# Learned estimates of DFT results for materials that may not exist

Task: estimate the ML-r2SCAN result for MgAu2Zn8 in C2/m.
Answer: C_abs/V of a small sphere in water (400–700 nm) 8.61 μm²/μm³

Q: What does ML-r2SCAN+rVV10 give for Cu3Br3F in Cmcm?
A: The absorptive part ε2 of the complex permittivity for 633 nm light is 1.1.

Task: estimate the ML-r2SCAN shifted to the HSE06 gap result for CoCrF4 in Cmmm.
Answer: threshold energy for direct absorption of 1 per micrometer 4.02 eV

Q: What does ML-r2SCAN+rVV10 give for a film of Cu (111) on YF3 (001) (remark: this method failed a lab check)?
A: The work of adhesion Wad (at most 2γ_metal) is 0.60 J m⁻².

Task: estimate the ML-HSE06 result for orthorhombic Dy2SeO2 in Immm, No. 71.
Answer: density 7.40 g/cm3

Task: estimate the ML-r2SCAN result for Mg4Nb2As3N3 in P-1.
Answer: elastic modulus c13 51 GPa

Task: estimate the ML-r2SCAN+U and HSE06 result for monoclinic Ca2CrFeO7 in Cm, No. 8.
Answer: largest squared thickness coupling factor 2.28 %

Task: estimate the ML-r2SCAN result for tetragonal Y2NiPt9 in P4/mmm, No. 123.
Answer: saturation magnetization 0.042 T

Q: What does ML-r2SCAN give for trigonal MnFe2O6 in P-3m1, No. 164?
A: The density is 4.72 g/cm3.

Q: What does ML-r2SCAN give for orthorhombic ErSn2Pt2Au4 in Cmcm, No. 63?
A: The ε″ (interband, 1.5 eV) is 27.3.

Q: What does ML-r2SCAN give for rhombohedral ScCu5Bi3Ir4 in R3m, No. 160?
A: The maximum integrated spin magnetization within an atomic sphere is 0.31 Bohr magnetons.

Task: estimate the ML-r2SCAN result for orthorhombic CaPdAl in Pmc2_1, No. 26.
Answer: elastic anisotropy (universal index) 0.72

Q: What does ML-r2SCAN give for orthorhombic AlVSiO6 in Pmm2, No. 25 (calculated at 300 K)?
A: The lattice thermal conductivity κL for 100 nm grains is 8.5 W/m-K.

Task: estimate the ML-r2SCAN result for orthorhombic Rb2SmEuSe2S2O16 in C222, No. 21.
Answer: spacing between the uppermost valence band and the next one of like spin 0.006 eV

Task: estimate the ML-r2SCAN result for orthorhombic CaErSi5Ni7 in Pnma, No. 62.
Answer: C_abs/V of a small sphere in water (700–1350 nm) 6.06 μm²/μm³

Q: What does ML-r2SCAN give for rhombohedral Y4MgRu2Ir in R-3m, No. 166?
A: The product of resistivity and electron mean free path along the least favourable axis is 19.5 ×10⁻¹⁶ Ω m².

Task: estimate the ML-r2SCAN+U result for Ca16In3Ga3Fe10O40 in R3.
Answer: mean sound speed 4.27 km/s

Q: What does ML-r2SCAN give for orthorhombic Sr3CaS2O2 in Cmc2_1, No. 36?
A: The max. e31,f (clamped film) is 0.53 C/m².

Task: estimate the ML-r2SCAN result for RbPt4Ge4 in I4/m.
Answer: L* (CIELAB colour) 76.0

Q: What does ML-r2SCAN+rVV10 give for MgGa3 in I-42d?
A: The R at λ = 450 nm is 84.2 %.

Q: What does ML-HSE06 give for trigonal Ba6AsPN2 in P31m, No. 157?
A: The reflectance in the transparent region below the gap is 0.211.

Task: estimate the ML-r2SCAN result for monoclinic RhNi2Au6 in C2/m, No. 12.
Answer: ε″ (interband, 0.5 eV) 94

Q: What does ML-r2SCAN give for monoclinic Ni3Sn in C2/m, No. 12?
A: The absorptive part ε2 of the complex permittivity for 633 nm light is 16.4.

Q: What does ML-r2SCAN give for Ga2Zn3 in Fdd2?
A: The DOS at the Fermi level is 0.269 per eV per atom.